Values estimated by a neural network

When Fm-3m MgSe(100) covered by I-42d CuGaS2(110) is calculated with ML-r2SCAN+rVV10 with HSE06 band edges, the valence band step from MgSe to CuGaS2 is 0.57 eV.

When MgGaRhO4 (P4122, tetragonal) is calculated with ML-r2SCAN+U and HSE06, the electronic dielectric constant is 4.30.

When GaAs0.6875Sb0.3125/AlAs0.5Sb0.5 on In0.375Al0.625As(001) is calculated with ML-HSE06 + spin-orbit coupling (remark: this method failed a lab check), the valence band step from AlAs0.5Sb0.5 to GaAs0.6875Sb0.3125 is 0.32 eV.

We ran ML-r²SCAN on Li2TmFe2 (I4/mmm) (remark: 4f levels left out) and found that its estimated band gap is 0.00 eV.

We ran ML-r²SCAN on a stack with a mixed oxide of lutetium (75%) and magnesium (25%) between amorphous SiO2 and amorphous HfO2 (remark: a learned potential made the glass; this method failed a lab check; the HfO2 is largely crystalline) and found that its V_t shift is -0.264 V.

We ran an ML model of the study of adsorption in HSE06 (starting from r2SCAN's structures) on a (100)-oriented surface of Hf2Sc3Ga25Co30 (P21, monoclinic) and found that its energy of adsorption of CO from the Heyd–Scuseria–Ernzerhof (HSE06) functional is -2.11 eV.

We ran ML-r2SCAN+rVV10 on Lu2Ni2BiAs3 (Fmm2, orthorhombic) and found that its G is 48.0 GPa.

When a missing P atom in K3Zn2Sn5AsP6 (P63mc, hexagonal) is calculated with ML-r2SCAN with HSE06 band edges (remark: further charges may be stable), the (0/+1) charge transition level above the VBM is 0.33 eV.

When Mg2Nd3S6 (I4/mcm) is calculated with ML-r²SCAN, the electron-phonon resistivity at 300 K is 79 μΩ-cm.

When Na5Cu2Pt (I4/mcm, tetragonal) is calculated with ML-r²SCAN, the formation energy per atom is -0.01 eV/atom.

When Sr2Sc2O5 (P4/mmm, tetragonal) is calculated with ML-r²SCAN (remark: without LO-TO splitting), the top zone-centre optical mode is 767 cm^-1.

We ran ML-r2SCAN+U+rVV10 on K4Mn3Cl10 (I4/mmm, tetragonal) and found that its estimated band gap is 4.64 eV.

When Y3Mg2BSi2O12 (Fmm2, orthorhombic) is calculated with ML-HSE, the estimated band gap is 6.15 eV.

We ran ML-r2SCAN+rVV10 on Hf28La5.6Y3.7O47.6N15 glass (remark: a learned potential made the glass) and found that its formation energy relative to the pure elements is -3.25 eV/atom.

We ran ML-r2SCAN+rVV10 on Li(110) on CaTiO3(001) (orthorhombic perovskite structure) (remark: this method failed a lab check) and found that its work of interfacial separation per unit area is 1.57 J m-2.

We ran ML-r²SCAN on NaHf6Si2Te3N9 (P-1) and found that its electronic dielectric constant is 7.24.

When AlP/AlAs1−xPx (x = 0.6875), pseudomorphic on GaP(001) is calculated with ML-HSE06 + spin-orbit coupling (remark: this method failed a lab check), the conduction band step from AlP to AlAs0.3125P0.6875 is 0.02 eV.

When Pd2PIn3 (Cmmm) is calculated with ML-HSE, the estimated band gap is 0.00 eV.

We ran ML-r²SCAN on Ho on β-Ga2O3(010) and found that its specific interfacial energy is -6.16 J m-2.

We ran ML-r2SCAN+rVV10 on a (211)-oriented surface of Cs8Bi (I4/mmm, tetragonal) and found that its WF is 1.87 eV.

We ran ML-HSE on interstitial H in YF3 (P63/m) (remark: further charges may be stable) and found that its (−1/0) charge transition level above the VBM is 7.22 eV.

When B16Se15S (Cm) is calculated with ML-HSE, the estimated band gap is 2.79 eV.

We ran ML-HSE06 + spin-orbit coupling on InxGa1−xAs (x = 0.5625)/InAs1−xPx (x = 0.375), pseudomorphic on InAs(110) (remark: this method failed a lab check) and found that its conduction band step from In0.5625Ga0.4375As to InAs0.625P0.375 is 0.20 eV.

When NiGa on CdTe(110) is calculated with ML-r²SCAN, the specific interfacial energy is 0.98 J m-2.